Estimates for ideal, clean interfaces

## Im-3m Nb(110) on R-3m AgScO2(0001)
surrogate r2SCAN+rVV10 results
remark: this method failed a lab check: work of separation
work of separation: 2.29 J/m²

## hexagonal NbN (10-10)/ZrPtGe (101) junction
surrogate r2SCAN+rVV10 results
work of separation: 2.17 J/m²

## MgF2 (101) with a Ca (001) overlayer
surrogate r2SCAN+rVV10 results
remark: this method failed a lab check: a work of adhesion's change between two substrates
work of separation: 0.64 J/m²

## P63/mmc Mg(10-10) on P6/mmm TaB2(10-12)
surrogate r2SCAN+rVV10 results
work of separation: 2.28 J/m²

## Ti5Si3 (10−10) with a Pd (111) overlayer
surrogate r2SCAN+rVV10 results
remark: this method has passed no lab check, and failed one on pairs that react
work of separation: 4.81 J/m²

## Ta (111)/HfW2 (111) junction
surrogate r2SCAN+rVV10 results
work of separation: 5.93 J/m²

## Cd (10-10)/Cu2CdSiTe4 (103) junction
surrogate r2SCAN+rVV10 results
remark: this method failed a lab check: work of separation
work of separation: 0.74 J/m²

## Ta2B (101) with a CuPd (110) overlayer
surrogate r2SCAN+rVV10 results
remark: this method has passed no lab check, and failed one on pairs that react
work of separation: 4.56 J/m²

## P63/mmc V2GaC(0001) on Cmcm NiB(010)
surrogate r2SCAN+rVV10 results
work of separation: 4.67 J/m²

## Ni3P (110)/Pd3Sn (100) junction
surrogate r2SCAN+rVV10 results
work of separation: 3.02 J/m²

## Pm-3m YZn(110) on P212121 ZnO2H2(001)
surrogate r2SCAN+rVV10 results
remark: this method failed a lab check: work of separation
work of separation: 2.16 J/m²

## CuMnAs (001)/GaSb (100) junction
surrogate r2SCAN+rVV10 results
remark: this method failed a lab check: work of separation
work of separation: 1.85 J/m²